# Machine-learning estimates for known or invented materials

[ML-r2SCAN] Ga2FeIn in I4/mmm: heat of formation = 0.1 eV/atom
[ML-HSE06] SrZnY4O8 in P63/mcm: heat of formation = -3.2 eV/atom
[ML-r2SCAN] HfTi6In6AgPt2 in P-6: heat of formation = -0.4 eV/atom
[ML-r2SCAN] Ni3Si5Cd4 in P4/mmm: heat of formation = -0.1 eV/atom
[ML-r2SCAN] FeAg2Zn8 in C222: heat of formation = 0.0 eV/atom
[ML-r2SCAN] Mn2Ge2O5 in P-1: heat of formation = -1.7 eV/atom
[ML-r2SCAN] Mg4Be2WO9 in P-1: heat of formation = -2.8 eV/atom
[ML-r2SCAN+U] Hf2Ga5S15 in P2/c: heat of formation = -0.9 eV/atom